Machine-learning estimates, not calculations

R-3m Ti8C5(01-12) on Im-3m Ta(100); estimated r2SCAN+rVV10; separation work 3.28 J m-2
P63/mmc RhTe(10-10) on I41/amd NbBO4(100); estimated r2SCAN+rVV10 (remark: this method failed a lab check: work of separation); separation work 0.43 J m-2
cubic ScPt(110) on top of cubic PdSb₂(100); estimated r2SCAN+rVV10; separation work 1.99 J m-2
cubic PdCu₃(111) on top of cubic AlSb(111)B; estimated r2SCAN+rVV10 (remark: this method failed a lab check: work of separation); separation work 1.8 J m-2
Fd-3m C(111) on P42/mnm MgF2(100); estimated r2SCAN+rVV10; separation work 1.14 J m-2
rhombohedral Ti₂O₃(11-20) on top of hexagonal Tl(0001); estimated r2SCAN+rVV10; separation work 0.51 J m-2
cubic CaF₂(111) on top of cubic ZnS(111)B; estimated r2SCAN+rVV10; separation work 0.53 J m-2
Fd-3m YRh2(100) on P6/mmm LaGa2(10-12); estimated r2SCAN+rVV10; separation work 2.74 J m-2
P42/nmc ZrO2(101) on Cmc21 Ag2GeS3(100); estimated r2SCAN+rVV10; separation work 0.42 J m-2
Pt(001)/Al-ended Ta₂AlC(0001); estimated r2SCAN+rVV10 (remark: this method has passed no lab check, and failed one on pairs that react); ideal work of separation (W_sep) 5.81 J m-2
trigonal CuScS₂(11-20) on top of tetragonal LaCuOS(001); estimated r2SCAN+rVV10; separation work 1.2 J m-2
rhombohedral BiI₃(0001) on top of cubic AlP(111)A; estimated r2SCAN+rVV10; separation work 0.75 J m-2
orthorhombic Ru₅Si₃(010) on top of tetragonal NbIr(100); estimated r2SCAN+rVV10; separation work 4.84 J m-2
cubic HoMg(100) on top of trigonal CaI₂(0001); estimated r2SCAN+rVV10 (remark: this method failed a lab check: work of separation); separation work 0.43 J m-2
cubic Pd(110) on top of monoclinic SrBi₂O₄(100); estimated r2SCAN+rVV10 (remark: this method failed a lab check: work of separation); separation work 1.02 J m-2
trigonal Ag₂F(10-10) on top of monoclinic HgCdO₂(11-1); estimated r2SCAN+rVV10 (remark: this method failed a lab check: work of separation); separation work 0.97 J m-2
cubic BAs(110) on top of tetragonal TlInTe₂(100); estimated r2SCAN+rVV10; separation work 0.4 J m-2
hexagonal HfB₂(10-11) on top of cubic BaNbO₃(100); estimated r2SCAN+rVV10; separation work 2.56 J m-2
Pm-3m VRh3(110) on Fm-3m Rh(110); estimated r2SCAN+rVV10; separation work 6.48 J m-2
CuPd(110) on Ga-ended Ti2GaC(0001) (211 MAX structure); estimated r2SCAN+rVV10 (remark: this method has passed no lab check, and failed one on pairs that react); ideal work of separation (W_sep) 3.61 J m-2
orthorhombic Si₂N₂O(110) on top of HfO₂(100) (Pca2₁); estimated r2SCAN+rVV10; separation work 2.77 J m-2
P63/mmc Tc(0001) on F-43m GaAs(111)B; estimated r2SCAN+rVV10 (remark: this method failed a lab check: work of separation); separation work 2.99 J m-2
cubic Na(110) on top of tetragonal CuAlS₂(110); estimated r2SCAN+rVV10 (remark: this method failed a lab check: work of separation); separation work 0.78 J m-2
cubic TbMg(110) on top of tetragonal MnPt(110); estimated r2SCAN+rVV10; separation work 3.16 J m-2